Estimated by a model fitted to DFT

P-6m2 ZrTe(10-10) on I4/mcm Ta2B(101)
functional: ML-r²SCAN+rVV10
work of separation (WoS): 2 J/m²

Sn(100) on MoSi2(001) (molybdenum disilicide structure)
functional: ML-r²SCAN+rVV10
remark: this method has passed no lab check, and failed one on pairs that react
interfacial cleavage energy: 1.59 J/m²